Rough figures, taken from calculations and perturbed at random

Q: What does approximate r2SCAN give for interstitially diffusing O [0] in Si3N4 (P63/m) (β-phase)?
A: The migration barrier (along [0 0 1]) is 0.85 eV.

Task: estimate the approximate r2SCAN result for Na hopping via vacancies in BeO (P63mc) (wurtzite, on Be's site, paired with a vacancy of Be, charge -3) (remark: The guest and the vacancy have formal charges of one sign, so they may repel, and be kept together only by the definition).
Answer: kinetic barrier to long-range diffusion (within the (0 0 1) plane) 1.47 eV

Q: What does approximate HSE06 give for interstitial Ag in the 0 charge state in cubic BN (unpaired electrons: 1)?
A: The migration barrier (in all three dimensions) is 3.1 eV.